Estimated by a model fitted to DFT

estimated r2SCAN+rVV10 predicts that P63/mmc PtSn(10-11) on Cmce BaB2Se6(001) (remark: this method failed a lab check: work of separation) has a work of separation of 0.9 J/m². estimated r2SCAN+rVV10 predicts that Im-3m Fe(100) on I-4 ZnIn2Te4(100) (remark: this method failed a lab check: work of separation) has a work of separation of 1.3 J/m². estimated r2SCAN+rVV10 predicts that CaSnF<sub>6</sub>(01-12) [R-3]/MgMoN<sub>2</sub>(10-10) [P6<sub>3</sub>/mmc] has a work of separation of 1.4 J/m². estimated r2SCAN+rVV10 gives BaAl<sub>2</sub>Te<sub>4</sub>(100) [P4/nbm]/Rb<sub>2</sub>CaH<sub>4</sub>(001) [I4/mmm] a work of separation of 0.12 J/m². estimated r2SCAN+rVV10 gives Cu(110) [Fm-3m]/ThIr<sub>5</sub>(10-10) [P6/mmm] a work of separation of 3.84 J/m². estimated r2SCAN+rVV10 gives Hf<sub>5</sub>Si<sub>3</sub>(10-11) [P6<sub>3</sub>/mcm]/CsPbBr<sub>3</sub>(010) [Pnma] (remark: this method failed a lab check: work of separation) a work of separation of 1.77 J/m². estimated r2SCAN+rVV10 gives W(100) [Pm-3n]/SrSi<sub>6</sub>N<sub>8</sub>(010) [Imm2] (remark: this method failed a lab check: work of separation) a work of separation of 3.46 J/m². estimated r2SCAN+rVV10 predicts that the interface between Hf(0001) and YB-ended aluminium diboride-type YB<sub>2</sub>(11−21) (remark: this method has passed no lab check, and failed one on pairs that react) has a work of separation of 3.67 J/m². estimated r2SCAN+rVV10 gives PtIn<sub>2</sub>(111) [Fm-3m]/Ni(100) [Fm-3m] a work of separation of 2.58 J/m². estimated r2SCAN+rVV10 predicts that TiAl<sub>3</sub>(001) [I4/mmm]/SrZrO<sub>3</sub>(010) [Pnma] (remark: this method failed a lab check: work of separation) has a work of separation of 1.68 J/m². estimated r2SCAN+rVV10 predicts that Ta<sub>2</sub>C(01-11) [P-3m1]/Pt<sub>3</sub>Si(10-1) [C2/m] has a work of separation of 3.66 J/m². estimated r2SCAN+rVV10 gives W(110) [Pm-3n]/MnSb(10-10) [P6<sub>3</sub>/mmc] a work of separation of 3.3 J/m². estimated r2SCAN+rVV10 gives NiSb<sub>2</sub>(101) [Pnnm]/YSi<sub>2</sub>(001) [I4<sub>1</sub>/amd] a work of separation of 1.45 J/m². estimated r2SCAN+rVV10 predicts that the interface between CuAu(101) and rutile-type IrO<sub>2</sub>(101) (remark: this method has passed no lab check, and failed one on pairs that react) has a work of separation of 1.8 J/m². estimated r2SCAN+rVV10 gives BaNb<sub>2</sub>O<sub>6</sub>(010) [C222<sub>1</sub>]/InTaO<sub>4</sub>(110) [P2/c] a work of separation of 1 J/m². estimated r2SCAN+rVV10 gives Ni<sub>3</sub>Se<sub>2</sub>(01-12) [R32]/Pt<sub>2</sub>Si<sub>3</sub>(0001) [P6<sub>3</sub>/mmc] a work of separation of 1.02 J/m².